Within ML-DFT-r2SCAN, Zr8Co3RuPt4 (Cmm2) is found to have a resistivity–mean free path product along the worst axis of 38 ×10⁻¹⁶ Ω m².

Sr2CaSc3Sn4 (P-4m2) was studied in ML-DFT-r2SCAN, where its resistivity–mean free path product along the worst axis equals 160 ×10⁻¹⁶ Ω m².

CoRh5Al4 (P4/mmm) was studied in ML-DFT-r2SCAN, where its resistivity–mean free path product along the worst axis equals 41 ×10⁻¹⁶ Ω m².

Within ML-DFT-r2SCAN, La5Sn3P (P63/mcm) is found to have a resistivity–mean free path product along the worst axis of 435 ×10⁻¹⁶ Ω m².

Within ML-DFT-r2SCAN, La4Ga2CuAu3 (I4/mmm) is found to have a resistivity–mean free path product along the worst axis of 37 ×10⁻¹⁶ Ω m².

Ca2Au3Ni2 (Cmcm) was studied in ML-DFT-r2SCAN, where its resistivity–mean free path product along the worst axis equals 27 ×10⁻¹⁶ Ω m².

Li3Ta2Sb2O7 (P4/m) was studied in ML-r2SCAN+rVV10, where its resistivity–mean free path product along the worst axis equals 415 ×10⁻¹⁶ Ω m².

Ca3Zn2Tm4 (C2/m) was studied in ML-DFT-r2SCAN, where its resistivity–mean free path product along the worst axis equals 57 ×10⁻¹⁶ Ω m².

Hf3VCo8 (R3m) was studied in ML-DFT-r2SCAN, where its resistivity–mean free path product along the worst axis equals 20 ×10⁻¹⁶ Ω m².

WRe8C (R3m) was studied in ML-DFT-r2SCAN, where its resistivity–mean free path product along the worst axis equals 13 ×10⁻¹⁶ Ω m².

CaRhIr2Ag4 (R-3m) was studied in ML-DFT-r2SCAN, where its resistivity–mean free path product along the worst axis equals 34 ×10⁻¹⁶ Ω m².

LiV5Cr6 (Immm) was studied in ML-DFT-r2SCAN, where its resistivity–mean free path product along the worst axis equals 19 ×10⁻¹⁶ Ω m².